# Approximate values from a learned model for real and hypothetical materials

* Rb2S2 (P-62m), N_S: ML-HSE (remark: further charges may be stable) transition level above valence band (+1/0) 1.14 eV
* Yb5Fe5Co4Ru6 (P1): ML-r²SCAN formation energy -0.07 eV per atom
* non-crystalline Sb22P36Se11S31 (at.%): ML-r2SCAN+rVV10 (remark: a learned potential made the glass) Young's modulus 21.0 GPa
* interface between Y3Si5 and β-Ga2O3(-201): ML-r2SCAN with HSE06 band edges (remark: this method failed a lab check) electron barrier -0.30 eV
* Co0.6Hf0.4O1.7/GaN: ML-r2SCAN with hybrid band edges (remark: a learned potential made the glass; this method failed a lab check) electron barrier 1.15 eV
* CaV2Ga4 (I4/mmm), Vac_V⁰, V-rich limit: ML-r2SCAN+rVV10 formation energy 1.81 eV
* interface of BaTiO3 with SrHfO3 (substrate: KTaO3(001)): an ML model of a dielectric-dependent hybrid+SOC (remark: this method failed a lab check) electron barrier from the first layer into the second 2.41 eV
* Fm-3m PbS(100) on P63/mmc Na3P(0001): ML-r2SCAN+rVV10 (remark: this method failed a lab check) work of separation 0.64 J/m²
* cubic CsBr(110)/monoclinic TaON(100) heterojunction: ML-r2SCAN+rVV10 with HSE06 band edges valence offset (film less substrate) 0.09 eV
* ScAsS3 (Pnma), Cl_S, at the chemical potential limit most favorable to the defect: ML-r2SCAN+rVV10 with HSE06 band edges (remark: further charges may be stable) formation energy with Fermi level in mid gap 0.25 eV
* ZrN(100) contact to 1L-InSe: ML-r2SCAN+rVV10 unrelaxed work of separation 1.70 J/m²
* rhombohedral CaCO3(21-34)/face-centered cubic Au(111) interface: ML-r2SCAN+rVV10 (remark: this method failed a lab check) work of separation 0.62 J/m²